Values estimated by a neural network for real and hypothetical materials (not calculations)

| Formula | Space group | Theory | in-plane (ab) electron effective mass [mₑ] |
|---|---|---|---|
| LuAuO₃ | R3̄c, rhombohedral | ML-r²SCAN | 2.47 |
| SbAlTeCl₄ | I4̄, tetragonal | ML-r²SCAN+rVV10 | 2.46 |
| SrNiS₂ | R3̄m, rhombohedral | ML-r²SCAN+U | 0.72 |
| RbCsHgTe₂ | I4̄m2, tetragonal | ML-r²SCAN+rVV10 | 0.167 |
| MgZrPt2Sb2 | I-42d | ML-r²SCAN | 0.120 |
| Y₃FeInS₇ | P6₃, hexagonal | ML-r²SCAN | 9.7 |
| Cd₂NbVO₆ | R3, rhombohedral | ML-r²SCAN+U | 0.81 |
| KIO₃ | R3m, rhombohedral | ML-r²SCAN | 0.51 |
| LuCoF₆ | P3̄1c, trigonal | ML-r²SCAN+U | 31 |
| Bi₃NiInS₇ | P3m1, trigonal | ML-r²SCAN | 0.96 |
| Ba4SrMn2MoO12 | R3m | ML-r²SCAN+U | 7.6 |
| NaMgH₃ | R3̄m, rhombohedral | ML-r²SCAN | 0.40 |